## ordered Ga<sub>0.75</sub>Al<sub>0.25</sub>N (space group Pm), point defect N<sub>Ga</sub>
ML-r2SCAN with HSE06 band edges results
remark: further charges may be stable
(-/0) level relative to the valence band maximum: 2.39 eV

## Y<sub>2</sub>CaPbO<sub>6</sub> (space group P1)
ML-r2SCAN results
ε(0): 14.8

## C<sub>4</sub>H<sub>4</sub>Mg<sub>3</sub>O<sub>10</sub>As<sub>2</sub> (space group P-1)
ML-HSE06 results
predicted band gap E<sub>g</sub>: 5.67 eV

## Ra5Sn2As6 (space group Pbam), Ra migration by the interstitial mechanism, charge: 2, path: the easiest
ML-HSE06 on a learned potential's paths results
diffusion energy barrier: 0.71 eV

## a-Nb<sub>0.66</sub>Ga<sub>0.16</sub>Mg<sub>0.12</sub>In<sub>0.06</sub>O<sub>2.1</sub>
ML-r2SCAN+rVV10 results
remark: a learned potential made the glass
dens.: 4.54 g/cm³

## BL V<sub>2</sub>Se
ML-r2SCAN+rVV10 results
remark: this method failed a lab check
energy per unit area required to separate the layers: 0.489 J/m²

## NaCu5V2S8 (space group Cmcm), interstitial N
an ML model of the study of a defect (r2SCAN+rVV10, against HSE06's band edges) results
remark: further charges may be stable
ΔH<sub>f</sub> of the defect at E<sub>F</sub> = E<sub>VBM</sub> + E<sub>g</sub>/2 in its most favorable growth limit: 2.95 eV

## ordered Mg<sub>0.75</sub>Zn<sub>0.25</sub>O (space group Pmn2<sub>1</sub>)
ML-GW (G0W0 from r2SCAN) results
predicted band gap E<sub>g</sub>: 5.61 eV